Compound & Space group & System & Functional & Remark & Result \\
\hline
ErZn12/O-terminated diamond (110) & - & - & ML-r²SCAN with HSE06 band edges & this method failed a lab check; 4f levels left out & electron injection barrier 3.7 eV \\
cubic Cs2RbScCl6 & Fm-3m, #225 & - & ML-DFT (r2SCAN) & - & B0 19 GPa \\
rhombohedral Ca6P3N & R-3, #148 & - & ML-DFT (r2SCAN) & - & ion-clamped dielectric constant (r²SCAN) 5.8 \\
Ca3BiAs16Cl3O44 & Pnma & (010) surface, from the bulk band edges & ML-hybrid DFT (HSE06) & - & ionisation energy 8.9 eV \\
rhombohedral Ra2Sc6Ge3Pt4S20 & R-3m, #166 & Zr_Sc defect, in the growth that favours it most & ML-r²SCAN+rVV10 with HSE06 band edges & further charges may be stable & E_form (EF at midgap) 0.3 eV \\
Sc0.68Mg0.16Si0.16Ox glass & - & - & ML-DFT (r2SCAN) & a learned potential made the glass & energy of formation -3.4 eV atom⁻¹ \\
trigonal CuNb2CTe2 & P3m1, #156 & - & ML-DFT (r2SCAN) & - & predicted energy gap 0.0 eV \\
monoclinic EuNaCl4 & P2/m, #10 & - & ML-DFT (r2SCAN) & - & ion-clamped dielectric constant (r²SCAN) 3.2 \\
monoclinic Ti3SiO8 & C2/c, #15 & (100)-oriented surface & ML-r²SCAN+rVV10 & - & ionisation energy 8.0 eV \\
orthorhombic AgSc4S7 & Pmn21, #31 & - & ML-hybrid DFT (HSE06) & - & predicted energy gap 0.0 eV \\
monoclinic Ca2Ge2Sb3P & C2, #5 & - & ML-r²SCAN+rVV10 & - & B0 39 GPa \\
K2TlGdBr6 & C2 & - & ML-r²SCAN+rVV10 & - & hole eff. mass 2.3 m_e \\
ScCl3 homobilayer & - & - & ML-r²SCAN+rVV10 & this method failed a lab check & W_sep 0.16 J/m^2 \\
fcc Rh & - & isolated Ag impurity & ML-DFT (r2SCAN) & - & solution energy referenced to the solute's elemental chemical potential 1.1 eV \\
CuGeSeCl & P4/nmm & - & ML-DFT (r2SCAN) & - & hole eff. mass 0.8 m_e \\
orthorhombic SrIrO3 & Cmcm, #63 & migration of the Sr interstitial, path: the easiest & ML-r²SCAN on a learned potential's paths & - & activation energy for migration 1.2 eV \\
Ca3V3Hg10Pd16 & Pm & (10-2) surface & ML-RPBE & - & DFT-RPBE adsorption energy E_ads of H -0.3 eV \\
orthorhombic MgAl2GeAs4 & Pmn21, #31 & As_Al defect & ML-r²SCAN+rVV10 with HSE06 band edges & further charges may be stable & ε(1−/0) − Ev 1.8 eV \\
Sn–Ag–Se glass (19 at.% Sn, 14 at.% Ag and 67 at.% Se) & - & - & ML-r²SCAN+rVV10 & a learned potential made the glass & formation energy E_f -0.1 eV atom⁻¹ \\
Mg0.68Al0.28Sc0.04Ox glass & - & - & ML-DFT (r2SCAN) & a learned potential made the glass & predicted band gap including tail states 3.5 eV \\
monoclinic HfScTi3Mn3 & C2/m, #12 & (101)-oriented surface & ML-DFT (PBEsol) & - & vacuum work function 3.7 eV \\
triclinic LaGdScAlO6 & P-1, #2 & - & ML-evGW0 & - & predicted energy gap 7.4 eV \\
Pnnm CuSe2(101) on I-42d AgAlTe2(110) & - & - & ML-r²SCAN+rVV10 with HSE06 band edges & this method failed a lab check & electron injection barrier 1.4 eV \\
CuZn(110) on Al-ended Ti3AlC2(0001) (312 MAX structure) & - & - & ML-r²SCAN+rVV10 & this method failed a lab check & ideal work of separation 2.8 J/m^2 \\
tetragonal Y4Al15Si5Ni4 & P4/mmm, #123 & - & ML-DFT (PBEsol) & - & B0 104 GPa \\
P-6m2 ZrTe(10-10) on Pm-3m SrTiO3(100) & - & - & ML-r²SCAN+rVV10 with HSE06 band edges & this method failed a lab check & electron injection barrier 1.3 eV \\
tetragonal V4N3 & I4/mmm, #139 & neutral Va_V defect, V-rich & ML-DFT (r2SCAN) & - & defect formation energy 1.7 eV \\
amorphous Hf93Mg7 oxide & - & - & ML-r²SCAN with HSE06's shift & a learned potential made the glass; this method failed a lab check & predicted Tauc gap 5.5 eV \\
Al0.49Si0.36P0.15Ox glass & - & - & ML-r²SCAN with HSE06's shift & a learned potential made the glass; this method failed a lab check & predicted Tauc gap 6.6 eV \\
TbCuO2 & P63/mmc & (0001) surface, from the bulk band edges & ML-DFT (r2SCAN) & 4f levels left out & ionisation energy 4.5 eV \\
orthorhombic Ba3NiMg10 & Pmmm, #47 & - & ML-DFT (r2SCAN) & - & E_form 0.0 eV atom⁻¹ \\
orthorhombic V4As2N & Pbam, #55 & single V ↔ As site swap, charge: 0 & ML-DFT (r2SCAN) & - & defect formation energy E_form of a closely spaced antisite pair 3.7 eV \\